Machine-learning estimates, not calculations

* PrCd(100) on top of Rh₂O₃(100): ML-r2SCAN+rVV10 (remark: this method failed a lab check: work of separation) interfacial work of separation 4.61 J/m2
* Na(100) on top of MgPd(110): ML-r2SCAN+rVV10 interfacial work of separation 1.02 J/m2
* Bi₄Se₃(0001) on top of Pd₄S(100): ML-r2SCAN+rVV10 interfacial work of separation 1.7 J/m2
* SiTe₂(101̄0) on top of Zr₂InN(101̄0): ML-r2SCAN+rVV10 interfacial work of separation 1.39 J/m2